Estimated by a model fitted to DFT

surrogate r2SCAN+rVV10 predicts that cubic SiC2N4 (110)/trigonal SnSe2 (0001) has a work of separation (WoS) of 0.1 J/m2.
surrogate r2SCAN+rVV10 predicts that L12 TmIn3 (111)/CsCl-type TiRe (100) has a work of separation (WoS) of 3.4 J/m2.
surrogate r2SCAN+rVV10 predicts that I4/mcm CuAl2(110) on Fm-3m ZrN(100) has a work of separation (WoS) of 1.9 J/m2.
surrogate r2SCAN+rVV10 gives Cmce CoGe2(201) on Pnma GdGaO3(001) (remark: this method failed a lab check: work of separation) a work of separation (WoS) of 1.2 J/m2.
surrogate r2SCAN+rVV10 predicts that trigonal Ag2F (01-11)/chalcopyrite-type ZnSnSb2 (110) (remark: this method failed a lab check: work of separation) has a work of separation (WoS) of 1.2 J/m2.
surrogate r2SCAN+rVV10 predicts that Ti (0001)/Ti-terminated TiB2 (0001) (remark: this method has passed no lab check, and failed one on pairs that react) has an interfacial cleavage energy of 4.5 J/m2.
surrogate r2SCAN+rVV10 gives cubic TiN (100)/orthorhombic Na2PtO2 (011) (remark: this method failed a lab check: work of separation) a work of separation (WoS) of 0.8 J/m2.
surrogate r2SCAN+rVV10 predicts that orthorhombic Bi2S3 (100)/ReO3-type ScF3 (110) has a work of separation (WoS) of 0.5 J/m2.
surrogate r2SCAN+rVV10 predicts that trigonal ZrTe2 (0001)/tetragonal Nb4O5 (101) has a work of separation (WoS) of 1.2 J/m2.
surrogate r2SCAN+rVV10 predicts that Pm-3m RbAu(110) on P42/nmc HfO2(100) has a work of separation (WoS) of 0.7 J/m2.
surrogate r2SCAN+rVV10 gives Fm-3m ScSe(100) on Fd-3m LaMg2(100) a work of separation (WoS) of 1 J/m2.
surrogate r2SCAN+rVV10 gives CsCl-type TiRe (100)/rhombohedral Ti2O3 (11-20) a work of separation (WoS) of 3.1 J/m2.